Estimated by a model fitted to DFT

1. ferroelectric orthorhombic HfO2, Si on the Hf sublattice as a nearest neighbour of a single Cd atom replacing Hf: surrogate HSE06 (remark: shallow levels aren't counted) transition level above valence band (-3/-4) 5.38 eV
2. wurtzite GaN (space group P63mc), Cu_Ga-N_i complex: estimated HSE06 fixed-charge binding energy for Cu_Ga(0) + N_i(+1) → Cu_Ga–N_i(+1) 2.39 eV
3. TaN, In_N–V_N pair, WC-type: surrogate r2SCAN long-range migration barrier 5.17 eV
4. diamond-cubic Ge (space group Fd-3m), S_Ge-Cr_i pair: ML-predicted HSE06 (remark: shallow levels aren't counted) E(+1/0) − E_VBM 0.59 eV
5. β-Ga2O3, In on the Ga sublattice directly beside K at a site normally held by Ga: estimated HSE06 binding energy evaluated at mid-gap -0.01 eV
6. zinc-blende CdTe, O on Te's site next to interstitial C: ML-estimated HSE06 binding energy of the complex formed via O_Te(0) + C_i(+2) → O_Te–C_i(+2) 0.82 eV
7. TiO2 (space group P42/mnm), Fe on Ti moving with a neighbouring V_Ti with charge 0, rutile: ML-predicted r2SCAN migration barrier 1.97 eV
8. rutile SnO2 (space group P42/mnm), Zn substituting for Sn paired with substitutional S on the O site at nearest-neighbour distance: estimated HSE06 (remark: shallow levels aren't counted) thermodynamic charge transition level (+4/+2) from the valence band 1.16 eV